Properties predicted by machine learning for possibly hypothetical materials

Au6InBa2 (Fm-3m) by ML-DFT-r2SCAN → formation energy -0.57 eV/atom